# Values estimated by a neural network for known or invented materials (not calculations)

Pm-3m YbIn(111) on Pm-3m LaMg(111) | ML-r2SCAN+rVV10 (remark: this method failed a lab check) | ideal work of separation (W_sep): 2.2 J/m2
ScPt3 on GaN(000-1) | ML-r2SCAN with HSE06 band edges (remark: this method failed a lab check) | electron Schottky barrier: 0.6 eV
a-SiO2/a-HfO2 interface with Sr–Tm oxide interlayer (cation ratio 50:50) | ML-DFT-r2SCAN (remark: a learned potential made the glass; this method failed a lab check; the HfO2 is largely crystalline) | ΔVth: -0.76 V
Ni(111)/CrB-structured VB(111) | ML-r2SCAN+rVV10 (remark: this method failed a lab check) | separation work: 4.9 J/m2
InGaAs (In content 56.25%)/ZnMgSe (Zn content 25%) heterostructure, coherently strained to (001)-oriented InP | ML-HSE06+SOC (remark: this method failed a lab check) | Ev(In0.5625Ga0.4375As) - Ev(Zn0.25Mg0.75Se): 1.6 eV
Nb(110)/rock salt-structured KBr(001) | ML-r2SCAN+rVV10 (remark: this method failed a lab check) | separation work: 0.4 J/m2
Ba6Re2Sb (Immm) | ML-DFT-r2SCAN | formation energy per atom: -0.2 eV/atom
Si28Ga14Te58 glass | ML-DFT-HSE06 (remark: a learned potential made the glass) | estimated bandgap without tail states: 1.8 eV
InYSe3 (R3m), antisite selenium on the indium sublattice, in the growth environment that most promotes this defect | ML-r2SCAN+rVV10 with HSE06 band edges (remark: further charges may be stable) | formation energy (EF = Eg/2): 1.4 eV
(010)-oriented Sr2Nb2O7 surface (C2/m) | ML-DFT-r2SCAN | E_vac − E_VBM: 5.5 eV
Ir2As3Se (C2/m) | ML-r2SCAN+rVV10 | shear modulus G: 98 GPa
Ge44Al16As40 glass | ML-r2SCAN+rVV10 (remark: a learned potential made the glass) | mass density (ρ): 4.8 g cm⁻³
BiSc6S4 (Cmcm) | ML-HSE06+D3 | estimated energy band gap: 0.0 eV
CdS (Fm-3m), sulfur vacancy migration, ion charge: -2, path: the easiest | ML-r2SCAN on a learned potential's paths | activation energy for migration: 1.1 eV
MnInWF6 (P-31c), at 300 K | ML-r2SCAN+U | lattice thermal conductivity without isotope scattering: 0.7 W/(m K)
Ca4Zn2HgGeS8 (F222) | ML-DFT-r2SCAN | electron effective mass m*: 0.5 m0
(001)-oriented Ti4N3 surface (P4/mmm) | ML-DFT-r2SCAN | E_surf: 1.7 J/m2
RaMgF4 (Cmcm) | ML-DFT-r2SCAN | shear modulus G: 33 GPa
58.4SnO2–19.5Na2O–10.4Ga2O3–11.7ZnO glass (mol%) | ML-r2SCAN+rVV10 (remark: a learned potential made the glass) | mass density (ρ): 5.4 g cm⁻³
(001)-oriented RbTaTlAgTe4 surface (Fddd) | ML-r2SCAN+rVV10 | E_surf: 0.2 J/m2
Co3Ba gate electrode on a-Al2O3 | ML-DFT-r2SCAN (remark: a learned potential made the glass) | work per unit area to separate the interface without relaxation: 1.6 J/m2
(111)-oriented Y4Co3Ru surface (P4/mmm) | ML-DFT-r2SCAN | E_surf: 1.6 J/m2
TiSn2O4 (P42/mbc), oxygen self-interstitial, in the growth environment that most promotes this defect | ML-r2SCAN with HSE06 band edges (remark: further charges may be stable) | formation energy (EF = Eg/2): 1.5 eV
hexagonal YCu5(0001)/4H SiC(10-10) contact | ML-r2SCAN+rVV10 with HSE06 band edges (remark: this method failed a lab check) | electron Schottky barrier: 1.8 eV
Sr8RhPt3 (R-3m) | ML-r2SCAN+rVV10 | bulk modulus B0: 25 GPa
Na2LiMnCuO6 (I-4m2) | ML-DFT-r2SCAN | intraband plasma frequency: 1.5 eV
Sr2AlSe4 (P-1) | ML-r2SCAN+rVV10 | hole effective mass: 1.6 m0
In0.125Ga0.875P0.75Sb0.25/AlAs0.3125P0.6875 on GaAs(001) | ML-HSE06+SOC (remark: this method failed a lab check) | Ev(In0.125Ga0.875P0.75Sb0.25) - Ev(AlAs0.3125P0.6875): 0.9 eV
In0.1875Al0.125Ga0.6875As/Al0.75Ga0.25As0.375P0.625 heterostructure, coherently strained to (001)-oriented GaAs | ML-HSE06+SOC (remark: this method failed a lab check) | Ev(In0.1875Al0.125Ga0.6875As) - Ev(Al0.75Ga0.25As0.375P0.625): 0.6 eV
ZnCdSe (Zn content 43.75%)/ZnSTe (Te content 62.5%) heterostructure, coherently strained to (001)-oriented Zn0.375Cd0.625Se | ML-HSE06+SOC (remark: this method failed a lab check) | Ev(Zn0.4375Cd0.5625Se) - Ev(ZnS0.375Te0.625): -0.6 eV
72.6ZrO2–20.4Al2O3–7Ta2O5 glass (mol%) | ML-r2SCAN+rVV10 (remark: a learned potential made the glass) | formation energy relative to the pure elements: -3.5 eV/atom
Ca2ZrSe4 (Pnma), zirconium self-interstitial | ML-DFT-HSE06 (remark: further charges may be stable) | trap level Et − Ev (-1/0): 2.5 eV